About these data: all values are estimated by a machine-learned model of the named method and are neither calculated nor measured. Some random noise has been added.

ML-predicted HSE06 pair binding strength (energy by which the neutral pair lies below its separate neutral constituents) for the Hf_Cd substitutional defect adjacent to interstitial H in CdTe: 1.72 eV.
We report the ML-predicted HSE06 binding energy (neutral pair relative to its separate neutral parts, positive if bound) for a pair of adjacent defects in monolayer WSe2 comprising Si on the W sublattice and the Pt_W substitutional defect as 1.5 eV.
System: the first-neighbour pair formed by an extra C atom between lattice sites and C occupying one O site in bixbyite In2O3; functional: ML-predicted HSE06; neutral-pair binding energy: 3.3 eV.
Question: For the nearest-neighbour configuration of Ru on the Ga sublattice and Ag on the Ga sublattice in wurtzite GaN, what is the defect binding energy (pair and separate parts all uncharged, positive means bound) in ML-predicted HSE06? Answer: about 1.0 eV.
Note that the ML-predicted HSE06 pair binding energy (neutral charge states, negative if unbound) for a single F interstitial and interstitial vanadium in adjacent positions in the MgO (Fm-3m) lattice is about 5.98 eV.
Q: What is the ML-predicted HSE06 pair binding strength (energy by which the neutral pair lies below its separate neutral constituents) for a defect pair in InGaZnO4 with Sc substituting for Ga next to an extra Ag atom between lattice sites? A: 0.7 eV.
Using ML-predicted HSE06, we find that the binding energy (separated minus paired, all defects neutral) for the 1NN complex of Ag on the B sublattice with the Cr_i defect in zinc-blende BAs is 2.36 eV.
ML-predicted HSE06 pair binding energy for a defect pair in Y2O3 (Ia-3) with a single O vacancy next to interstitial Al (remark: all defects neutral): about 1.7 eV.
For a system consisting of the Li_In substitutional defect paired with the P-on-O substitution at nearest-neighbour distance in InGaZnO4, the ML-predicted HSE06 binding energy (energy released when two neutral defects form a neutral pair) is 2.69 eV.
